{"compound": "Eu2W2O7", "space_group": "Fd-3m", "method": "ML-r²SCAN", "cohesive energy [eV/atom]": 6.44}
{"compound": "orthorhombic Pt5Cu6Au", "space_group": "Cmmm", "method": "ML-r²SCAN", "cohesive energy [eV/atom]": 4.75}
{"compound": "monoclinic Cu14NiSb2S16", "space_group": "C2/m", "method": "ML-r²SCAN", "cohesive energy [eV/atom]": 3.66}
{"compound": "monoclinic ZrB8", "space_group": "C2/m", "method": "ML-r²SCAN", "cohesive energy [eV/atom]": 6.37}